Surrogate-model predictions

hafnium triselenide (10-1) on top of copper aluminum disulfide (110) was studied in ML-r2SCAN+rVV10, where its work of separation per unit area equals 0.53 J m⁻². silicon(110) on top of gold(III) oxide (010) was studied in ML-r2SCAN+rVV10, where its work of separation per unit area equals 4.43 J m⁻². hafnium dihydride (101) on top of chrome carbide (100) was studied in ML-r2SCAN+rVV10, where its work of separation per unit area equals 3.43 J m⁻². Within ML-r2SCAN+rVV10, Nb4O5(201) on top of sodium oxide (111) (remark: this method failed a lab check: work of separation) is found to have a work of separation per unit area of 0.89 J m⁻².